## Ir (space group Fm3̄m), dilute Mo dopant
ML-r²SCAN results
solution energy referenced to the solute's elemental chemical potential: -1.18 eV

## Ca1 Cr1 K4 Mo2 O12 (space group P3̄)
ML-HSE results
predicted electronic band gap: 3.81 eV

## V(110) on PtSi(011) (MnP structure)
ML-r2SCAN+rVV10 results
remark: this method failed a lab check
work of separation: 4.00 J m⁻²

## Al1 Hf3 Ni5 (space group P6₃/mcm)
ML-GGA-PBEsol results
formation enthalpy: -0.55 eV/atom

## Nb1 O5 Ta1 (space group P2₁/c), (001) surface plane, from the bulk band edges
ML-r²SCAN results
ionization energy: 8.92 eV

## Pd3 S8 Ta2 (space group Pbam), (100) surface plane
ML-r²SCAN results
E_surf: 0.18 J m⁻²

## Ba2 Cu1 In1 P4 (space group P1̄)
ML-r2SCAN+rVV10 results
predicted electronic band gap: 0.45 eV

## InGaP₂(110) covered by W₂B
ML-r²SCAN results
interfacial energy γ: 1.75 J m⁻²

## Ga1 In1 Te2 (space group R3m)
ML-r²SCAN results
predicted electronic band gap: 0.67 eV

## ZnHg2S3 (space group Imm2), interstitial Hg
ML-r2SCAN+rVV10 with HSE06 band edges results
remark: further charges may be stable
charge-state transition level (+1/0) referenced to the VBM: 1.12 eV

## Pt1 Si1 Ti1 (space group Pnma), Pt–Si exchange defect, charge: 0
ML-r²SCAN results
energy cost of swapping two nearby atoms: 2.54 eV

## P-3m1 CaMg2Sb2(0001) on Pbcn MgTe2O5(010)
ML-r2SCAN+rVV10 with HSE06 band edges results
valence band offset ΔE_v (positive if lower in MgTe₂O₅): 2.24 eV